# Predictions of a model fitted to DFT for real and hypothetical materials

[ML-r2SCAN+rVV10 shifted to the HSE06 gap] C₉H₉KNO₂S (P-1, triclinic): α_dir(589 nm) = 0 per μm